Machine-learning estimates, not calculations

diamond-cubic Ge [Fd-3m], Ga on Ge's site next to K on Ge's site
functional: ML-predicted HSE06 hybrid DFT
remark: shallow levels aren't counted
(2-/1-) charge transition level above the VBM: 0.63 eV

3C-silicon carbide, Al-on-C substitution complexed with a Sb-on-C substitution
functional: ML-predicted HSE06 hybrid DFT
remark: shallow levels aren't counted
(1+/2+) charge transition level above the VBM: 0.77 eV

quartz (silica) [P3221], Sr-on-Si substitution complexed with a Zr-on-Si substitution
functional: surrogate HSE06 hybrid DFT
remark: shallow levels aren't counted
(1+/2+) charge transition level above the VBM: 0.54 eV

rutile tin dioxide [P42/mnm], Sc-on-Sn substitution complexed with the K interstitial
functional: ML-estimated HSE06 hybrid DFT
remark: shallow levels aren't counted
(0/1+) charge transition level above the VBM: 0.47 eV

monoclinic HfO2 [P21/c], vacancy of Hf next to interstitial N
functional: surrogate HSE06 hybrid DFT
association energy (energy released on pairing) for (Vac_Hf-N_i)′′ from Vac_Hf′′′′ + N_i^{••}: 4.74 eV

ordered Hf0.5Zr0.5O2 [Pc], B-on-Hf substitution complexed with a La-on-Zr substitution, ordered mixed crystal
functional: ML-predicted HSE06 hybrid DFT
association energy (energy released on pairing) for (B_Hf-La_Zr)′′′′ from B_Hf′′′ + La_Zr′: 0.11 eV

h-BN [P63/mmc], O on N's site next to interstitial Cr
functional: surrogate HSE06 hybrid DFT
association energy (energy released on pairing) for (O_N-Cr_i)^{•••} from O_N^{•} + Cr_i^{••}: -2.9 eV

monoclinic ZrO2 [P21/c], As on O's site next to Mg on Zr's site
functional: estimated HSE06 hybrid DFT
remark: shallow levels aren't counted
(3+/5+) charge transition level above the VBM: 1.3 eV

hexagonal lanthana [P-3m1], Nb-on-La substitution complexed with a Te-on-O substitution
functional: estimated HSE06 hybrid DFT
association energy (energy released on pairing) for (Nb_La-Te_O)^{••} from Nb_La^{••} + Te_O^{×}: 1.15 eV

wurtzite gallium nitride, Ta-on-Ga substitution complexed with the Fe interstitial
functional: ML-estimated HSE06 hybrid DFT
association energy (energy released on pairing) for (Ta_Ga-Fe_i)^{×} from Ta_Ga^{×} + Fe_i^{×}: 0.65 eV

InGaZnO4 (IGZO) [P2/m], Al-on-In substitution complexed with the Fe interstitial, ordered mixed crystal
functional: ML-estimated HSE06 hybrid DFT
association energy (energy released on pairing) for (Al_In-Fe_i)^{••••} from Al_In^{×} + Fe_i^{••••}: 0.62 eV

cubic gallium arsenide, In-on-Ga substitution complexed with the F interstitial
functional: ML-estimated HSE06 hybrid DFT
association energy (energy released on pairing) for neutral defects: 0.01 eV

Al2O3 [R-3c], Cl migration by the vacancy mechanism, corundum, on O's site, paired with a vacancy of O, charge -1
functional: ML-r2SCAN meta-GGA
migration barrier: 5.25 eV

rutile GeO2 [P42/mnm], Fe on Ge's site next to interstitial C
functional: estimated HSE06 hybrid DFT
association energy (energy released on pairing) for (Fe_Ge-C_i)^{×} from Fe_Ge′ + C_i^{•}: 1.18 eV

rock-salt magnesium oxide, As-on-O substitution complexed with a vacant Mg site
functional: estimated HSE06 hybrid DFT
association energy (energy released on pairing) for Fermi energy at the valence band edge: 5.71 eV

wurtzite ZnO [P63mc], Ca on Zn's site next to Si on Zn's site
functional: ML-HSE06 hybrid DFT
association energy (energy released on pairing) for neutral defects: 0.14 eV

bixbyite indium(III) oxide, Be-on-In substitution complexed with a Sn-on-In substitution
functional: ML-estimated HSE06 hybrid DFT
association energy (energy released on pairing) for (Be_In-Sn_In)^{•} from Be_In^{×} + Sn_In^{•}: 0.15 eV

wurtzite beryllium oxide [P63mc], As-on-O substitution complexed with a Nb-on-Be substitution
functional: ML-estimated HSE06 hybrid DFT
association energy (energy released on pairing) for Fermi energy at the valence band edge: -2.63 eV

wurtzite aluminum nitride [P63mc], O-on-N substitution complexed with an O-on-N substitution
functional: surrogate HSE06 hybrid DFT
association energy (energy released on pairing) for neutral defects: 1.51 eV

diamond cubic Si [Fd-3m], Te on Si's site next to interstitial Na
functional: estimated HSE06 hybrid DFT
association energy (energy released on pairing) for (Te_Si-Na_i)^{•••} from Te_Si^{••} + Na_i^{•}: -0.74 eV

HfSiO4 (hafnium silicate) [I41/amd], Ge-on-Hf substitution complexed with a Nb-on-Si substitution
functional: ML-predicted HSE06 hybrid DFT
association energy (energy released on pairing) for (Ge_Hf-Nb_Si)^{•} from Ge_Hf^{×} + Nb_Si^{•}: 0.46 eV

zinc-blende gallium phosphide [F-43m], Li-on-Ga substitution complexed with a Mg-on-Ga substitution
functional: ML-HSE06 hybrid DFT
remark: shallow levels aren't counted
(2-/1-) charge transition level above the VBM: 0.52 eV

diamond-cubic carbon, S interstitial migration, 2- charge state
functional: ML-r2SCAN meta-GGA
migration barrier: 4.28 eV